Estimates from a network trained on simulations for possibly hypothetical materials (not simulated directly).

Calculations on Sc3Ge2Mo3S in P4/nmm with ML-r2SCAN yield an absorption of a small sphere in water (400 to 700 nm) of 11.9 μm²/μm³.